Surrogate-model predictions

Pb(001) on top of LaAlO₃(112̄0) | estimated r²SCAN+rVV10 (remark: this method failed a lab check: a work of adhesion's change between two substrates) | work of separation (WoS): 0.45 J m-2
Fm-3m Ac(111) on P-3m1 TiS2(0001) | estimated r²SCAN+rVV10 (remark: this method failed a lab check: work of separation) | work of interfacial separation: 2.24 J m-2
cubic YZn(100)/cubic BaZrO₃(110) | estimated r²SCAN+rVV10 (remark: this method failed a lab check: work of separation) | work of interfacial separation: 2.07 J m-2
rhombohedral PdCoO₂(011̄2)/TaN(112̄0) (P6̄2m) | estimated r²SCAN+rVV10 | work of interfacial separation: 2.37 J m-2
cubic V₃Sn(111)/Td-WTe₂(001) | estimated r²SCAN+rVV10 | work of interfacial separation: 1.69 J m-2
L12 Ni₃Si(100)/cubic NaCl(100) | estimated r²SCAN+rVV10 (remark: this method failed a lab check: work of separation) | work of interfacial separation: 0.65 J m-2
tetragonal YPO₄(100)/cubic K₂PdCl₆(111) | estimated r²SCAN+rVV10 | work of interfacial separation: 0.6 J m-2
Rh(111) on top of NiGe(111) | estimated r²SCAN+rVV10 (remark: this method has passed no lab check, and failed one on pairs that react) | work of separation (WoS): 3.91 J m-2
hexagonal Dy(0001)/trigonal Hf₂N₂S(0001) | estimated r²SCAN+rVV10 (remark: this method failed a lab check: work of separation) | work of interfacial separation: 3.09 J m-2
antifluorite K₂Te(110)/half-Heusler NbFeSb(110) | estimated r²SCAN+rVV10 | work of interfacial separation: 1.01 J m-2
tetragonal Ta₂Se(001)/orthorhombic BaI₂(100) | estimated r²SCAN+rVV10 (remark: this method failed a lab check: work of separation) | work of interfacial separation: 0.23 J m-2
tetragonal Hf₂Si(001)/tetragonal LaOCl(001) | estimated r²SCAN+rVV10 (remark: this method failed a lab check: work of separation) | work of interfacial separation: 0.91 J m-2
trigonal Zr₅Te₆(101̄1)/bcc Cs(100) | estimated r²SCAN+rVV10 | work of interfacial separation: 0.7 J m-2
tetragonal Nb₄O₅(101)/monoclinic TaAs₂(201̄) | estimated r²SCAN+rVV10 | work of interfacial separation: 1.74 J m-2
orthorhombic CaBr₂(010)/tetragonal BaHI(001) | estimated r²SCAN+rVV10 | work of interfacial separation: 0.16 J m-2
La(111) on top of graphite-structured C(0001) | estimated r²SCAN+rVV10 (remark: this method failed its lab check) | work of separation (WoS): 0.82 J m-2